Estimates, from a fitted model

compound | ML-estimated band gap [electron-volts]
Ga0.878In0.122As0.1Sb0.9: 0.59
Eu0.94Tb0.06H2: 1.67
GeIn0.04Bi2.96SbTe7: 0.24
Ba4Ru3Se8Cl: 0.57
Na2Ga2SiS6: 3.64
Tl2SeBr6: 2.04
Tm2O2C0.2Ge0.8N2: 3.84
Cs2AgBi0.02Sb0.98Br6: 2.15